formula; space group; method; F_vib(1000 K) [meV per atom]
ZnNiCr2O8; #148; ML-r²SCAN+U; -202